Approximate values: calculated results with some random noise added.

The approximate hybrid DFT (HSE06) result for the solute partitioning energy from silicon into Si0.5Ge0.5 of B incorporated on Ge or Si sites at the boundary between the Si0.5Ge0.5 layer and the underlying Si(001) (1.69×10¹⁴ per cm²) (remark: the alloy is an ordered stand-in) is about -0.30 eV.
The approximate DFT (r2SCAN) data give the barrier to long-range migration in three dimensions for interstitial nitrogen (N_i) diffusion in O4SiZr (I4_1/amd, zircon-type, q = +3) as about 2.2 eV.
If you need the acceptor ionization energy (0/1-) for the carbon–phosphorus complex (C_Si–P_Ge) in zinc blende Si0.5Ge0.5 (an ordered alloy) (remark: C_Si–P_Ge(0) can rearrange into a lower defect; C_Si–P_Ge(-1) can rearrange into a lower defect), approximate hybrid DFT (HSE06) gives 0.97 eV.
In the approximate DFT (r2SCAN) description of Zn in place of Ga or In at the interface of In0.25Ga0.75N on GaN(0001) (2.85×10¹⁴ per cm²), the segregation energy from bulk GaN is about -0.08 eV.
Note that the approximate hybrid DFT (HSE06) E_b (neutral defects, energy cost of separating the pair) for the vacancy–lithium complex (Va_Hf–Li_i) in monoclinic HfO2 (P2_1/c) (remark: the host may rearrange around v_Hf–Li_i(0); the host may rearrange around v_Hf(0)) is about 5.92 eV.
Entry for the sulfur–sulfur complex (S_N–S_N) in AlN: approximate hybrid DFT (HSE06) E_b (S_N¹⁺ + S_N¹⁺ -> (S_N-S_N)²⁺, energy cost of separating the pair) = about -0.8 eV.
The approximate PBE0 value of the trap level E_t − E_v (3+/2+) for the fluorine–vacancy complex (F_O–Va_O) in α-Al2O3 (R-3c) is 3.50 eV.
For reference, the approximate hybrid DFT (HSE06) metastable trap level E_t − E_v (1-/2-) for the fluorine–yttrium complex (F_O–Y_Ge) in alpha-quartz GeO2 (P3_121) is 4.6 eV.
The short answer is that the approximate DFT (r2SCAN) trap level E_t − E_v (1-/2-) for the chlorine–scandium complex (Cl_C–Sc_Si) in 4H-CSi is 2.8 eV.
Note on P63/mmc Na3P(10-10) on F-43m BP(110): work of separation W_sep with approximate r2SCAN+rVV10 is about 0.86 J m⁻².
System: the C-segregated Σ11(113) GB of Cu (2× cell, interstitial position 1); functional: approximate r2SCAN (VASP, on a learned potential's structure, cutoff ev: 450, mesh ang: 32); per-defect segregation energy: about -0.97 eV.
In approximate r2SCAN+rVV10 with HSE06 band edges, the conduction band offset (top layer relative to the bottom layer) associated with the WSeS/PtSTe vdW heterojunction is -0.53 eV.
What does approximate r2SCAN+rVV10 give for the unrelaxed work of separation W_sep of monolayer h-BN on Ca2N? about 0.11 J m⁻².
Entry for Mg_Al or Mg_In at the In0.5Al0.5As/InP(001) interface (1.43×10¹⁴ per cm²): approximate DFT (r2SCAN) segregation energy from bulk InP = about -0.02 eV.
Applied to the oxygen–hydrogen complex (O_N–H_i) in β-N4Si3 (P6_3/m) (remark: the host may rearrange around O_N(-1)), approximate DFT (r2SCAN) gives the E_b (O_N¹⁻ + H_i¹⁻ -> (O_N-H_i)²⁻, energy cost of separating the pair) as -0.11 eV.
